Surrogate-model predictions

o-HfO2 in Pca21, substitutional Lu on the Hf site and one Si atom in place of a host Hf atom side by side by ML-estimated HSE06 (remark: shallow levels aren't counted) → ε(-1/-2) above the valence band maximum 5.19 eV
HfZrO4 in Pc, vacancy on the Hf sublattice and substitutional Y on the Zr site side by side, an ordered alloy by ML-HSE06 (remark: shallow levels aren't counted) → transition level above valence band (-2/-3) 1.96 eV